{"compound": "orthorhombic ZnPb₂CaF₈", "space_group": "Pmmm", "method": "ML-r²SCAN shifted to the HSE06 gap", "photon energy at which the direct absorption coefficient reaches 10 μm⁻¹ [eV]": 6.44}
{"compound": "monoclinic TaNaBr₆", "space_group": "C2/m", "method": "ML-r²SCAN shifted to the HSE06 gap", "photon energy at which the direct absorption coefficient reaches 10 μm⁻¹ [eV]": 2.87}
{"compound": "rhombohedral V₂KRbBr₆", "space_group": "R3", "method": "ML-r²SCAN+rVV10 shifted to the HSE06 gap", "photon energy at which the direct absorption coefficient reaches 10 μm⁻¹ [eV]": 4.76}
{"compound": "monoclinic LaSrF₅", "space_group": "C2/c", "method": "ML-r²SCAN shifted to the HSE06 gap", "photon energy at which the direct absorption coefficient reaches 10 μm⁻¹ [eV]": 9.59}
{"compound": "GaWBiO6", "space_group": "Pc", "method": "ML-r²SCAN+U shifted to the HSE06 gap", "photon energy at which the direct absorption coefficient reaches 10 μm⁻¹ [eV]": 4.21}
{"compound": "tetragonal Fe₃CrS₆O₂₄", "space_group": "P4̄", "method": "ML-r²SCAN+U shifted to the HSE06 gap", "photon energy at which the direct absorption coefficient reaches 10 μm⁻¹ [eV]": 2.21}
{"compound": "α-sodium vanadyl phosphate", "method": "ML-r²SCAN+U shifted to the HSE06 gap", "photon energy at which the direct absorption coefficient reaches 10 μm⁻¹ [eV]": 4.46}
{"compound": "FeNiO2Br", "space_group": "P21/m", "method": "ML-r²SCAN+rVV10 shifted to the HSE06 gap", "photon energy at which the direct absorption coefficient reaches 10 μm⁻¹ [eV]": 3.20}
{"compound": "triclinic Cr₄VSc₂Li₃O₁₂", "space_group": "P1", "method": "ML-r²SCAN+U shifted to the HSE06 gap", "photon energy at which the direct absorption coefficient reaches 10 μm⁻¹ [eV]": 4.48}
{"compound": "triclinic C₄H₁₈Br₆Hg₃N₂O₂S₂", "space_group": "P1̄", "method": "ML-r²SCAN+rVV10 shifted to the HSE06 gap", "photon energy at which the direct absorption coefficient reaches 10 μm⁻¹ [eV]": 4.16}
{"compound": "triclinic C₁₆H₂₈GdN₁₀O₁₀", "space_group": "P1̄", "method": "ML-r²SCAN+rVV10 shifted to the HSE06 gap", "photon energy at which the direct absorption coefficient reaches 10 μm⁻¹ [eV]": 5.29}
{"compound": "Na2Cu2Si4O11·2H2O", "space_group": "P-1", "method": "ML-r²SCAN shifted to the HSE06 gap", "photon energy at which the direct absorption coefficient reaches 10 μm⁻¹ [eV]": 5.39}